| Compound | Symmetry | Theory | Vibrational free energy (600 K) [meV/atom] |
|---|---|---|---|
| HPTeO5 | No. 14 | ML-r2SCAN+rVV10 | 14 |
| NaSr3SbO6 | No. 167 | ML-r2SCAN meta-GGA | -77 |
| BaSc2Ga2MoO7 | No. 194 | ML-r2SCAN meta-GGA | -64 |
| La2Zn2O5 | No. 15 | ML-r2SCAN+U | -95 |
| HgInAsS | No. 160 | ML-r2SCAN+rVV10 | -207 |
| ordered BaSe0.5S0.5 | No. 59 | ML-r2SCAN+rVV10 | -212 |
| Nb4VMo3 | No. 47 | ML-r2SCAN meta-GGA | -139 |
| ZnCoPdO4 | No. 74 | ML-r2SCAN+U | -43 |
| Ca5Co2As5P | No. 41 | ML-r2SCAN meta-GGA | -155 |
| CsMnGaFe2F12 | No. 160 | ML-r2SCAN+U | -101 |
| Lu7Te7PdI2O34 | P-62c | ML-r2SCAN+U | -53 |
| Sr2InGeP | P21/m | ML-r2SCAN+rVV10 | -198 |